# Predictions of a model fitted to DFT for real and hypothetical materials (not calculations)

BaMnS2 (space group Cmcm), (010) surface; ML-r2SCAN meta-GGA; surface energy: 0.6 J/m²
junction between AlSb and In0.5Al0.5As, pseudomorphic on GaSb(001); ML-HSE06 + SOC (remark: this method failed a lab check); hole barrier from the first layer into the second: 0.3 eV
junction between β-Al0.75In0.5Ga0.75O3 and β-Al0.25Ga1.75O3, pseudomorphic on β-Sc2O3(001); an ML model of a dielectric-dependent hybrid + SOC (remark: this method failed a lab check); electron barrier from the first layer into the second: 0.1 eV
NiGeO3 (space group C2/m); ML-r²SCAN+U (remark: without LO-TO splitting); highest zone-center phonon frequency: 800 cm⁻¹
Al1 Bi8 O32 Ru7 (space group P21/c); ML-HSE06 hybrid DFT; electronic permittivity: 11
Mn1 Pd3 Rh3 Zn5 (space group Cmmm); ML-r2SCAN meta-GGA; resistivity at 300 K: 12 μΩ cm
Al1 Mn2 Pd1 Ta9 (space group P312); ML-r2SCAN meta-GGA; plasma frequency: 2.5 eV
K2Na6LaCuSb4 (space group Cc); ML-r2SCAN meta-GGA; bulk modulus: 23 GPa